Compound	Space group	Case	Theory	Isotopically pure lattice thermal conductivity [W/(m K)]
GaF<sub>2</sub>	P4<sub>2</sub>/mnm	at a temperature of 300 K	ML-r²SCAN+U	2.61